Surrogate-model predictions

Task: estimate the ML-predicted HSE06 result for Ru migration by the interstitial mechanism in AlN (space group P63mc) (wurtzite, charge +4).
Answer: migration barrier 3.09 eV

Q: What does ML-predicted HSE06 give for C on O's site next to W on Hf's site in monoclinic HfO2?
A: The binding energy associated with C_O(+6) + W_Hf(+2) → C_O–W_Hf(+8) is -2.31 eV.

Q: What does estimated HSE06 give for As on O's site next to Si on Ti's site in tetragonal SrTiO3 (remark: shallow levels aren't counted)?
A: The +1/-1 transition level relative to the CBM (downward) is 1.28 eV.

Q: What does surrogate HSE06 give for a chlorine atom at an interstitial site beside arsenic at a nitrogen site in wurtzite GaN (remark: shallow levels aren't counted)?
A: The depth of the 0/-1 level below the CBM is 0.63 eV.

Q: What does ML-predicted HSE06 give for the Cu interstitial in the first coordination shell of substitutional Ta on the Ga site in monoclinic Ga2O3?
A: The energy gain upon Ta_Ga(+2) + Cu_i(+1) → Ta_Ga–Cu_i(+3) is -0.51 eV.

Task: estimate the ML-HSE06 result for an extra, interstitial copper atom beside phosphorus replacing an oxygen atom in corundum (Al2O3).
Answer: pair binding energy at total charge +3 0.17 eV

Task: estimate the ML-estimated HSE06 result for the V_Cd-C_i pair in zinc-blende CdTe.
Answer: binding energy of the neutral pair 1.8 eV

Q: What does estimated HSE06 give for a complex of substitutional Mg on the C sublattice and P replacing a Si atom in 4H-SiC (space group P63mc)?
A: The binding energy (positive if they attract) (Fermi level at the conduction band's bottom) is 1.99 eV.

Q: What does ML-HSE06 give for the Li_i-Na_i complex in silicon?
A: The binding energy for all-neutral constituents is 0 eV.

Task: estimate the estimated r2SCAN result for diffusing Ga interstitials carrying total charge +1 in ZnO (wurtzite).
Answer: migration barrier 0.82 eV

Q: What does surrogate HSE06 give for a N atom at an interstitial site beside Re substituting for In in zinc-blende InP (remark: shallow levels aren't counted)?
A: The position of the 0/-1 level above the VBM is 1.31 eV.

Q: What does ML-HSE06 give for a vacant O site and the Mo_Si substitutional defect on neighbouring sites in hafnon, HfSiO4?
A: The energy gain upon Mo_Si(+2) + v_O(0) → Mo_Si–v_O(+2) is 2.11 eV.

Q: What does ML-r2SCAN give for mobile interstitial Ni in charge state 0 in In2O3 (space group Ia-3) (bixbyite)?
A: The migration barrier is 1 eV.

Task: estimate the ML-predicted HSE06 result for the S_O-V_Ge complex in α-quartz GeO2 (space group P3121) (remark: shallow levels aren't counted).
Answer: thermodynamic +2/+1 level above the valence band 2.68 eV

Q: What does ML-estimated HSE06 give for the first-neighbour pair formed by substitutional N on the S site and one C atom in place of a host S atom in zinc-blende ZnS (space group F-43m) (remark: shallow levels aren't counted)?
A: The ε(+2/+1) above the valence band maximum is 0.06 eV.

Q: What does ML-estimated HSE06 give for S at a site normally held by O directly beside K occupying one Zr site in Hf0.5Zr0.5O2 in hafnia's polar orthorhombic form, with Hf and Zr in alternate (001) planes?
A: The binding energy of the complex formed via K_Zr(-1) + S_O(+4) → K_Zr–S_O(+3) is 3.77 eV.